Output of a DFT surrogate (not first-principles results).

Q: What does ML-DFT-r2SCAN give for ZrH$_{21}$Pd$_{2}$W$_{7}$Au (space group P1)?
A: The orientation-averaged linear expansion coefficient α(300 K) is 12 10⁻⁶/K.

Q: What does ML-DFT-r2SCAN give for Ba12Pb6Zr5TiO36 (space group P-3m1)?
A: The high-frequency dielectric constant is 4.9.

Task: estimate the ML-DFT-r2SCAN result for Mg$_{2}$RhAu (111) (space group P4/mmm).
Answer: r²SCAN ΔE$_{ads}$(H) -0.8 eV

Q: What does ML-DFT-r2SCAN give for Zr4GaSb (space group P-6m2)?
A: The ρ(300 K) is 41 μΩ-cm.

Q: What does ML-r²SCAN+U and HSE06 give for GdWO$_{4}$Cl (space group P$\bar{1}$)?
A: The ε$_{s}$ is 9.

Q: What does ML-DFT-r2SCAN give for Li$_{4}$MnGe (space group I422)?
A: The ρ(300 K) is 46 μΩ-cm.

Task: estimate the ML-r²SCAN+rVV10 with HSE06 band edges result for tetragonal Tb$_{2}$O$_{2}$Te(103) contacted by cubic YMg(110) (remark: this method failed a lab check; 4f levels left out).
Answer: φ$_{Bn}$ 0.1 eV

Task: estimate the ML-DFT-HSE06 result for Tl2MoBr2F4 (space group C2/m).
Answer: predicted energy band gap 1.9 eV

Task: estimate the ML-r²SCAN+rVV10 result for Y$_{3}$Sc(ONa)$_{12}$ (space group Pm).
Answer: predicted energy band gap 3.0 eV

Task: estimate the ML-r²SCAN+rVV10 result for a-SiC:H (8 at.% Si, 81 at.% C and 11 at.% H, 1.864 g/cc) (remark: a learned potential made the glass).
Answer: elastic modulus (E) 150 GPa

Q: What does ML-DFT-r2SCAN give for spinel CdRh$_{2}$O$_{4}$ (111) (from the bulk band edges)?
A: The VBM depth below vacuum is 3.8 eV.

Task: estimate the ML-r²SCAN+rVV10 result for K2Sb2TeS3 (space group P1).
Answer: bulk modulus B$_{0}$ 16 GPa

Q: What does ML-HSE06 + SOC give for Al0.5625Ga0.4375As0.375Sb0.625/ZnSe0.1875Te0.8125 on CdSe(110) (remark: this method failed a lab check)?
A: The conduction band offset ΔE$_{c}$ (positive if lower in Al$_{0.5625}$Ga$_{0.4375}$As$_{0.375}$Sb$_{0.625}$) is 0.1 eV.

Q: What does ML-DFT-r2SCAN give for Sr$_{3}$Gd$_{2}$V$_{4}$C$_{3}$ (space group P6$_{3}$/mmc)?
A: The shear modulus of elasticity is 28 GPa.

Task: estimate the ML-r²SCAN+rVV10 result for K$_{2}$BaCdPdSb (space group Pmc2$_{1}$).
Answer: predicted energy band gap 0.0 eV

Q: What does ML-RPBE give for Ta$_{3}$WRu (010) (space group Cmcm)?
A: The adsorption energy of OH calculated with the RPBE functional is -1.4 eV.

Task: estimate the ML-DFT-r2SCAN result for ZrFeSi3 (space group P-6m2).
Answer: formation energy per atom -0.4 eV per atom

Q: What does ML-r²SCAN+rVV10 with HSE06 band edges give for wurtzite-structured BeO(10$\bar{1}$0) covered by Cu(001)?
A: The φ$_{Bn}$ is 5.2 eV.

Q: What does ML-DFT-r2SCAN give for V$_{3}$Mn$_{2}$Ru (space group P4/mmm)?
A: The plasma frequency is 4.1 eV.

Q: What does ML-r²SCAN+D3 give for melt-quenched amorphous S$_{0.43}$Si$_{0.34}$Ge$_{0.23}$ (remark: a learned potential made the glass)?
A: The formation energy is -0.3 eV per atom.

Task: estimate the ML-DFT-r2SCAN result for melt-quenched amorphous B$_{0.63}$Zn$_{0.37}$O$_{x}$ (remark: a learned potential made the glass).
Answer: static relative permittivity ε$_{r}$ 7.0

Q: What does ML-r²SCAN on a learned potential's paths give for migration of the Sr vacancy in SrGe$_{2}$O$_{5}$ (space group P$\bar{1}$) (ion charge: 2, path: the easiest)?
A: The diffusion energy barrier is 3.3 eV.

Task: estimate the ML-r²SCAN+rVV10 with HSE06 band edges result for a P dopant on a Se site (P$_{Se}$) in 2H epsilon-gallium monoselenide (at the chemical potential limit most favorable to the defect) (remark: further charges may be stable).
Answer: ΔH$_{f}$ (E$_{F}$ = E$_{VBM}$ + E$_{g}$/2) 0.5 eV

Q: What does ML-r²SCAN+U give for Ba$_{4}$MnHfO$_{8}$ (space group R3) (remark: without LO-TO splitting)?
A: The highest optical phonon frequency at Γ is 666 cm-1.

Q: What does ML-r²SCAN+U and HSE06 give for CsCeF$_{4}$ (space group Pnma)?
A: The ε$_{s}$ is 10.

Task: estimate the ML-r²SCAN+rVV10 result for fluorite-structured NiSi$_{2}$(111) covered by Au(001) (remark: this method failed a lab check).
Answer: work of interfacial separation per unit area 2.4 J/m2

Q: What does ML-DFT-r2SCAN give for LaAc(AlO$_{3}$)$_{2}$ (space group P2$_{1}$/m) (remark: without LO-TO splitting)?
A: The highest optical phonon frequency at Γ is 766 cm-1.

Q: What does ML-r²SCAN+rVV10 give for Ge$_{2}$CO$_{2}$ (space group Pnma)?
A: The predicted energy band gap is 2.1 eV.

Task: estimate the ML-DFT-r2SCAN result for NpGe$_{3}$ (space group P2$_{1}$).
Answer: intraband plasma energy at the r2SCAN level 1.8 eV

Task: estimate the ML-r²SCAN, from the Fermi surface result for Y2Mg2Al (space group I4/mmm).
Answer: mean plasma frequency 3.5 eV

Task: estimate the ML-DFT-r2SCAN result for melt-quenched amorphous Zn$_{0.38}$Sn$_{0.29}$Ga$_{0.28}$In$_{0.05}$O$_{x}$ (remark: a learned potential made the glass).
Answer: static relative permittivity ε$_{r}$ 14

Task: estimate the ML-DFT-r2SCAN result for the (10-10) surface of Sc3NiAl3Ge2 (space group P-62m).
Answer: surface energy 1.4 J/m2